Task: estimate the ML-r²SCAN+rVV10 result for triclinic As₂BeCdTe in P-1, triclinic.
Answer: r2SCAN-BTE orientationally averaged lattice thermal conductivity at room temperature in the isotopically pure limit 3.8 W/m·K

Q: What does ML-r²SCAN with HSE06's shift give for a-Ga₁₃Te₃₅Se₃₃S₁₉ (remark: a learned potential made the glass; this method failed a lab check)?
A: The estimated Tauc gap is 0.79 eV.

Task: estimate the ML-HSE06 result for O on P's site in SrAgP in P63/mmc (remark: further charges may be stable).
Answer: acceptor level (0/1-) above E_v 0.48 eV

Q: What does an ML model of the study of a defect (r²SCAN+rVV10, against HSE06's band edges, with one trapped carrier's self-interaction removed) give for Sb on Te's site in MgCd3Te4 in P-43m (remark: further charges may be stable)?
A: The energy of formation of the defect with the Fermi energy at the gap centre, in the growth limit that favours it is 0.77 eV.

Q: What does ML-r²SCANh give for orthorhombic Al₄In₂S₄Sr₃Te₈ in Fddd, orthorhombic?
A: The static relative permittivity is 11.7.

Q: What does ML-HSE06+SOC give for In0.4375Ga0.5625P/Si0.34375Ge0.65625 on Ge(110) (remark: this method failed a lab check)?
A: The conduction-band edge of Si₀.₃₄₃₇₅Ge₀.₆₅₆₂₅ above that of In₀.₄₃₇₅Ga₀.₅₆₂₅P is -0.27 eV.

Q: What does ML-HSE06 give for CsScTeSe in P63mc?
A: The high-frequency dielectric constant is 6.21.

Task: estimate the ML-r²SCAN, quasi-harmonic to first order result for rhombohedral BaKO₆TaTi in R3m, rhombohedral.
Answer: mean linear thermal expansion coefficient at room temperature from r2SCAN 10.5 10⁻⁶/K

Q: What does ML-r²SCAN give for a-(ZnO)₀.₅₂₇(In₂O₃)₀.₁₉₈(SnO₂)₀.₂₇₅ (remark: a learned potential made the glass)?
A: The static relative permittivity ε_r is 15.1.

Task: estimate the ML-r²SCAN result for orthorhombic AgY₃ in Cmcm, orthorhombic.
Answer: estimated electronic band gap 0.00 eV

Task: estimate the ML-HSE06 result for a-Ga₁₆Si₁₂Te₅₆S₁₆ (remark: a learned potential made the glass).
Answer: estimated energy gap excluding band tails 1.58 eV

Task: estimate the ML-r²SCAN result for hexagonal BCo₃GaGd in P6/mmm, hexagonal.
Answer: ΔH_f -0.35 eV/atom

Task: estimate the ML-r²SCAN result for a neutral Y vacancy defect (v_Y) in rhombohedral B₆Ni₁₂Y in R-3m, rhombohedral (Y-rich).
Answer: defect formation energy 4.59 eV

Task: estimate the ML-r²SCAN+U result for triclinic HfMgO₆Sn₂ in P1, triclinic.
Answer: effective mass of holes 1.56 m_e

Task: estimate the ML-r²SCAN+rVV10 result for tetragonal Cd₄Hg₃Se₆Te₂Zn in I4₁22, tetragonal.
Answer: mean linear CTE at room temperature 6.2 10⁻⁶/K

Task: estimate the ML model of a dielectric-dependent hybrid+SOC result for KNbO₃/Sr₀.₅Pb₀.₅TiO₃ on Sr₀.₅Pb₀.₅SnO₃(001) (remark: this method failed a lab check).
Answer: valence-band edge of KNbO₃ above that of Sr₀.₅Pb₀.₅TiO₃ -0.61 eV

Task: estimate the ML-r²SCAN+rVV10 result for the tetragonal BiCuZr₂(112) surface in I-42d, tetragonal.
Answer: specific surface energy 1.40 J m⁻²

Q: What does ML-r²SCAN give for Pd on Si(111)?
A: The interfacial energy γ is -4.21 J m⁻².

Task: estimate the ML-r²SCAN+rVV10 result for P63/mmc Hf(0001) on P-62m CaP(10-10) (remark: this method failed a lab check).
Answer: interface separation energy 2.50 J m⁻²

Q: What does ML-r²SCAN give for tetragonal GeHg₂P₂Se₄Zn₃ in P-4m2, tetragonal (at 300 K)?
A: The k_L (no isotope scattering) is 1.75 W/m·K.

Q: What does ML-r²SCAN+rVV10 give for the ilmenite-type CoMnO₃(3-1-21) surface?
A: The specific surface energy is 1.58 J m⁻².

Q: What does ML-r²SCAN give for HfSi/AlN (0001)?
A: The interfacial energy γ is 2.26 J m⁻².

Q: What does ML-r²SCAN give for YGa₆/ZnSe (001)?
A: The interfacial energy γ is -0.36 J m⁻².

Q: What does ML-r²SCAN+rVV10 give for amorphous 73SiO₂·20TiO₂·7CaO (remark: a learned potential made the glass)?
A: The Young's modulus of elasticity is 64 GPa.

Q: What does ML-HSE06 give for monoclinic C₉H₆BrN in P2₁/c, monoclinic?
A: The estimated electronic band gap is 3.57 eV.

Task: estimate the ML-r²SCAN+rVV10 with HSE06 band edges result for Sr-ended orthorhombic perovskite-structured SrZrO₃ (010) covered by Os (0001).
Answer: Schottky barrier Φ_n 2.12 eV

Task: estimate the ML-r²SCAN+rVV10 result for the InGaP₂ (100) [zincblende (110)]/CaF₂ (111) interface (remark: this method failed a lab check).
Answer: interface separation energy 0.51 J m⁻²

Task: estimate the ML-r²SCAN+rVV10 with HSE06 band edges result for a Sr dopant on an Ag site (Sr_Ag) in tetragonal AgCsO in I4/mmm, tetragonal (in the growth that favours it most) (remark: further charges may be stable).
Answer: formation energy for E_F in the middle of the band gap 2.54 eV

Q: What does ML-r²SCAN give for La6Sn2CO in Fm-3m?
A: The estimated electronic band gap is 0.00 eV.

Q: What does ML-HSE06 give for an In dopant on a Sn site (In_Sn) in beta-B₄O₇Sn (remark: further charges may be stable)?
A: The acceptor level (0/1-) above E_v is 2.16 eV.

Q: What does ML-HSE06 give for CaAg2HfO4 in P2/c?
A: The ΔH_f is -2.19 eV/atom.

Q: What does ML-r²SCAN give for amorphous Te79Al9La6V6 oxide (remark: a learned potential made the glass)?
A: The formation energy is -1.75 eV/atom.